Properties predicted by machine learning for materials that may not exist (not first-principles results).

non-crystalline Te62Sb21Si10Ge7
functional: ML-DFT-HSE06
remark: a learned potential made the glass
estimated E_gap (excl. tail states): 1.40 eV

amorphous As87Sc13 oxynitride with 28% N
functional: ML-DFT-HSE06
remark: a learned potential made the glass
estimated bandgap energy with band tails included: 3.41 eV